At the ML-r²SCAN+rVV10 level, 1L-PtTe₂ in contact with Pd(100) shows a unrelaxed work of separation of 2.06 J/m².
According to ML-HSE06 hybrid DFT, CsLaO2 (Pbca) has an estimated band gap of 4.30 eV.